Machine-learned estimates follow: all values approximate what the named method would give, and none is a calculation or measurement. Some random noise has been added.

Entry for a layer of NiAl(110) on a substrate of VSi-terminated V3Si(001) with an amount of B equivalent to 0.71 ML sandwiched between them (remark: this method has passed no lab check, and failed one on pairs that react): ML-r2SCAN+rVV10 work of separation after relaxation = 3.23 J m⁻².
Applied to a film of TiN(001) on B-terminated Ta2B(001) with B at a dose of 9.7e14 cm^-2 at the interface (remark: this method has passed no lab check, and failed one on pairs that react), ML-r2SCAN+rVV10 gives the relaxed separation work (lower of the values for leaving the impurity on the film or on the substrate) as 3.60 J m⁻².
The ML-r2SCAN data give the relaxed film-substrate work of separation for NbN(001) covered first with Mn impurities at 7.5e14 cm⁻² and then with Au(111) (remark: not checked against measurements) as 2.3 J m⁻².
ML-r2SCAN+rVV10 | Pd(111) in contact with tetragonal zirconia-type ZrO2(001) across an interface containing 10.3 atoms/nm² of O (remark: this method failed a lab check: a work of adhesion's change between two substrates) | work of separation | about 0.7 J m⁻²
Evaluating the relaxed separation energy per unit area for the Au(111)-on-WB(112) interface carrying N at 0.88 monolayer coverage (remark: not checked against measurements) with ML-r2SCAN gives 0.4 J m⁻².
The value we adopt for the ML-r2SCAN+rVV10 work of adhesion (energy per area to part the interface into relaxed surfaces, leaving the impurity where the energy is lower) of Cr(110) on LiTaO3(10-10) with a sheet density of 5.0e14 S atoms per cm² between them (remark: this method failed a lab check: a work of adhesion's change between two substrates) is about 0.3 J m⁻².
Applied to Pt(111) bonded to baddeleyite-type ZrO2(001) with Cr at a coverage of 0.53 ML in between (remark: not checked against measurements), ML-r2SCAN gives the work of adhesion (energy per area to part the interface into relaxed surfaces, leaving the impurity where the energy is lower) as 1.6 J m⁻².
The relaxed work of adhesion obtained with ML-r2SCAN+rVV10 for a layer of Rh(001) on a substrate of polar orthorhombic hafnia-type ZrO2(100) with N at a dose of 5.8e14 cm^-2 sandwiched between them (remark: this method failed a lab check: a work of adhesion's change between two substrates) is 1.1 J m⁻².
Turning to Ag(111) bonded to Ni2B(112) with 2.8 atoms/nm² of Zr in between (remark: this method has passed no lab check, and failed one on pairs that react), the ML-r2SCAN+rVV10 work of separation (relaxed separated slabs minus the joined interface, per unit area, with the impurity on its preferred side) amounts to about 2.4 J m⁻².
With exchange and correlation described by ML-r2SCAN, the relaxed film-substrate work of separation for Au(111) on VSi2(0001) with Si at an areal density of 13.2 nm^-2 where the two meet (remark: not checked against measurements) is 1.6 J m⁻².
Note on Pd2Si(11-21) coated with Ag(111), with C at a dose of 7.5e14 cm^-2 at the boundary (remark: this method has passed no lab check, and failed one on pairs that react): interfacial work of separation with ML-r2SCAN+rVV10 is 1.87 J m⁻².
For reference, the ML-r2SCAN+rVV10 relaxed adhesion energy (work per area to split the interface, minimized over which surface keeps the impurity) for the interface between W(110) and TiC(110) containing 6.9 F atoms per square nanometre (remark: this method has passed no lab check, and failed one on pairs that react) is about 1.2 J m⁻².
The separation energy per unit area (after relaxation, impurity kept on the side that minimizes the energy) obtained with ML-r2SCAN+rVV10 for TiN(001)/TaN-terminated Ta2N(-12-11) with N at an areal density of 8.8 nm^-2 between film and substrate (remark: this method has passed no lab check, and failed one on pairs that react) is 0.37 J m⁻².
Our ML-r2SCAN estimate of the relaxed work of separation (cost per unit area of detaching the film, with the impurity on the more favourable face) for Al(111) bonded to HfSi2(101) with 10.7 atoms/nm² of O in between (remark: not checked against measurements) is about 0.49 J m⁻².
Our ML-r2SCAN estimate of the work of separation after relaxation for NiAl(110) on MoSi2(001) with Si at 2/3 monolayer coverage trapped beneath the film (remark: not checked against measurements) is about 1.72 J m⁻².
For reference, the ML-r2SCAN+rVV10 relaxed work of separation (impurity left on the energetically preferred surface) for an overlayer of Sb(0001) on GaN(11-20) with 1.8e14 H atoms per square centimetre at the buried interface (remark: this method failed its lab check) is about 0.7 J m⁻².
